SrIO4 [Pc]
functional: ML-HSE
predicted minimum direct energy gap: 3.51 eV

LaYRu2Ge2 [P4mm, No. 99]
functional: ML-r²SCAN
interband contribution to ε_2 at 2 eV: 17.4